Estimates, from a fitted model

For each compound: ML-estimated energy gap [eV]; ML-estimated formation enthalpy [eV/atom]; ML-estimated Debye temperature [K]
Ru0.94V0.06Se2 is 0.8, -0.57, 382
SiAg2SeS2 is 2.4, -0.45, 202
Zn0.94In0.06S is 3.4, -1.03, 334
Sr2Mg(BO2)6 is 7.3, -2.95, 525
Rb2SeBr4Cl2 is 2.2, -1.12, 144
AgCr(MoO4)2 is 2.1, -1.84, 350
EuSiHgSe4 is 2.2, -1.04, 177
Bi8MoBr2Cl6O11 is 2.8, -1.40, 196
Tl2CdSiSe4 is 1.7, -0.53, 148
Na3MoBrO4 is 4.5, -2.09, 287
Hg0.02Cd0.98Te is 1.4, -0.50, 158
KDy(SO3)2 is 5.6, -2.28, 298
Cs3.8Rb0.2Hf3S14 is 2.6, -1.31, 176
Zn0.05Ni0.2TiS2 is 0.08, -1.40, 401
Ba3AuS4I is 2.2, -1.68, 181
TlAs5Se8 (Pc) is 1.5, -0.18, 168